Machine-learning estimates, not calculations

[ML-r²SCAN+rVV10] P63/mmc Mg(0001) on P-62m Pd2Ge(10-10): work of interfacial separation = 2.37 J/m^2
[ML-r²SCAN+rVV10] LiBr(100) [Fm-3m] covered by LaCuOS(102) [P4/nmm]: work of interfacial separation = 0.75 J/m^2
[ML-r²SCAN+rVV10] P-6m2 WC(10-11) on Pm-3m YPd3(111): work of interfacial separation = 3.35 J/m^2
[ML-r²SCAN+rVV10] KPrO2(10-14) [R-3m] covered by TiAl3(112) [I4/mmm] (remark: this method failed a lab check: work of separation): work of interfacial separation = 0.86 J/m^2
[ML-r²SCAN+rVV10] TaB(010) [Cmcm] covered by Sn(101) [I4_1/amd]: work of interfacial separation = 3.38 J/m^2
[ML-r²SCAN+rVV10] P-3m1 BaMg2As2(0001) on P63mc AlN(10-10): work of interfacial separation = 1.49 J/m^2
[ML-r²SCAN+rVV10] Fm-3m Ac(110) on Fm-3m AcH2(110): work of interfacial separation = 1.72 J/m^2
[ML-r²SCAN+rVV10] YB6(110) [Pm-3m] covered by TiW(100) [Fd-3m] [bcc (100)]: work of interfacial separation = 4.76 J/m^2
[ML-r²SCAN+rVV10] C2/m TiO(20-1) on I4/mmm In(101): work of interfacial separation = 1.55 J/m^2
[ML-r²SCAN+rVV10] NaLuS2(10-14) [R-3m] covered by Ta2Ni(101) [I4/mcm] (remark: this method failed a lab check: work of separation): work of interfacial separation = 1.62 J/m^2
[ML-r²SCAN+rVV10] BaZrN2(001) [P4/nmm] covered by MgI2(0001) [P-3m1]: work of interfacial separation = 0.29 J/m^2
[ML-r²SCAN+rVV10] YNi2(100) [Fd-3m] covered by Bi2Ru2O7(100) [Fd-3m]: work of interfacial separation = 5.18 J/m^2
[ML-r²SCAN+rVV10] Im-3m W(100) on Fm-3m Ni(111): work of interfacial separation = 5.44 J/m^2
[ML-r²SCAN+rVV10] CuZn(110) on top of OsB2(110) (ruthenium diboride type) (remark: this method has passed no lab check, and failed one on pairs that react): work of separation (WoS) = 3.02 J/m^2
[ML-r²SCAN+rVV10] Fm-3m SrF2(111) on P63/mmc YSF(0001): work of interfacial separation = 0.98 J/m^2
[ML-r²SCAN+rVV10] ScGe(010) [Cmcm] covered by CuAu(110) [P4/mmm]: work of interfacial separation = 2.29 J/m^2
[ML-r²SCAN+rVV10] Fm-3m InTe(100) on F-43m YNiSb(110) (remark: this method failed a lab check: work of separation): work of interfacial separation = 1.23 J/m^2
[ML-r²SCAN+rVV10] Im-3m Ta(110) on Cmcm DyCl3(001) (remark: this method failed a lab check: work of separation): work of interfacial separation = 1.18 J/m^2
[ML-r²SCAN+rVV10] Fm-3m TbAs(100) on P4/nmm PrOCl(001) (remark: this method failed a lab check: work of separation): work of interfacial separation = 0.74 J/m^2
[ML-r²SCAN+rVV10] RbSmO2(0001) [R-3m] covered by 4H SiC(0001)B: work of interfacial separation = 0.73 J/m^2
[ML-r²SCAN+rVV10] CaMg2Sb2(0001) [P-3m1] covered by B13C2(0001) [R-3m] (remark: this method failed a lab check: work of separation): work of interfacial separation = 1.85 J/m^2
[ML-r²SCAN+rVV10] MgF2(110) [P4_2/mnm] covered by NbSe2(0001) [P6_3/mmc] (remark: this method failed a lab check: work of separation): work of interfacial separation = 0.25 J/m^2
[ML-r²SCAN+rVV10] Pm-3m ZrRu(111) on P42/mnm ZnF2(100) (remark: this method failed a lab check: work of separation): work of interfacial separation = 2.04 J/m^2
[ML-r²SCAN+rVV10] BiNbO4(010) [Pnna] covered by CaI2(0001) [P-3m1]: work of interfacial separation = 0.2 J/m^2
[ML-r²SCAN+rVV10] AgTcO4(101) [I4_1/a] covered by Ta2GaC(0001) [P6_3/mmc] (remark: this method failed a lab check: work of separation): work of interfacial separation = 3.93 J/m^2
[ML-r²SCAN+rVV10] MoSi2(001) [I4/mmm] covered by Os(0001) [P6_3/mmc]: work of interfacial separation = 4.38 J/m^2
[ML-r²SCAN+rVV10] Pr(0001) [P6_3/mmc] covered by Sr(10-10) [P6_3/mmc]: work of interfacial separation = 1.1 J/m^2
[ML-r²SCAN+rVV10] LaRh(111) [Cmcm] covered by MnPt(110) [P4/mmm]: work of interfacial separation = 2.84 J/m^2
[ML-r²SCAN+rVV10] Pr2O2Se(01-11) [P-3m1] covered by LaSeF(10-10) [P6_3/mmc]: work of interfacial separation = 0.77 J/m^2
[ML-r²SCAN+rVV10] MgB2(10-11) [P6/mmm] covered by HfRu(111) [Pm-3m]: work of interfacial separation = 3.66 J/m^2
[ML-r²SCAN+rVV10] Mg(0001) on top of CaWO4(001) (scheelite type) (remark: this method failed a lab check: a work of adhesion's change between two substrates): work of separation (WoS) = 0.52 J/m^2
[ML-r²SCAN+rVV10] Pm-3m Ni3Si(110) on P6222 NbSi2(10-10): work of interfacial separation = 5.07 J/m^2